Output of a DFT surrogate for materials that may not exist (not calculations)

[ML-r²SCAN+rVV10] TaN-terminated ε-Fe2N-structured Ta2N(11−21)/In(101) interface (remark: this method failed a lab check): ideal work of separation = 2.30 J/m2
[ML-DFT (r2SCAN)] Pt in W at 650 K: GB segregation free energy = -1.74 eV
[ML-r²SCAN+rVV10] BaHfSn in P4/nmm: formation energy per atom = -0.46 eV/atom
[ML-r²SCAN+rVV10] rhombohedral Zr3O(10-11) with an orthorhombic SrSn(001) overlayer (remark: this method failed a lab check): ideal work of separation = 1.93 J/m2
[ML-DFT (r2SCAN)] Sc8ZnAl2 in C2/m: bulk modulus K = 65 GPa
[ML-HSE06+SOC] In0.6875Ga0.3125As0.4375Sb0.5625/In0.125Ga0.875As0.4375Sb0.5625 heterostructure, (001) orientation, at the in-plane lattice constant of InP (remark: this method failed a lab check): VBO (In0.6875Ga0.3125As0.4375Sb0.5625 − In0.125Ga0.875As0.4375Sb0.5625) = 0.19 eV
[ML-DFT (r2SCAN)] ScAl2N3 in I4cm: static dielectric constant κ = 11.8
[ML-r²SCAN+rVV10 with HSE06 band edges] P-4m2 InGaP2(100) [zincblende (110)] on P-3m1 TiS2(0001): VBO (InGaP2 − TiS2) = 0.01 eV
[ML-r²SCAN+rVV10] Tl(0001) on SrF2(110) (fluorite structure) (remark: this method failed a lab check): ideal work of separation = 0.34 J/m2
[ML-HSE06+SOC] Si0.15625Ge0.78125Sn0.0625/Si1−xGex (x = 0.09375) heterostructure, (110) orientation, at the in-plane lattice constant of AlAs0.875Sb0.125 (remark: this method failed a lab check): VBO (Si0.15625Ge0.78125Sn0.0625 − Si0.90625Ge0.09375) = 0.46 eV
[ML-r²SCAN+rVV10] orthorhombic SrRuO3(010) with a tetragonal Hf3Te2(001) overlayer (remark: this method failed a lab check): ideal work of separation = 0.94 J/m2
[ML-r²SCAN+D3] Si5As14Se73S8 glass (at.%) (remark: a learned potential made the glass): formation energy = -0.03 eV/atom